Estimated by a model fitted to DFT

[ML-r2SCAN+rVV10] bcc W (110) on a Zr₂Ni (110) substrate: work of separation per unit area = 4.66 J m⁻²
[ML-r2SCAN+rVV10] HoTe (100) on a Cd (0001) substrate: work of separation per unit area = 0.92 J m⁻²
[ML-r2SCAN+rVV10] Fd-3m Pd13Te3(111) on P63/mmc Zr2InN(0001): work of separation per unit area = 4.41 J m⁻²
[ML-r2SCAN+rVV10] SrN₂O₆ (110) on a CaTiO₃ (100) substrate: work of separation per unit area = 0.63 J m⁻²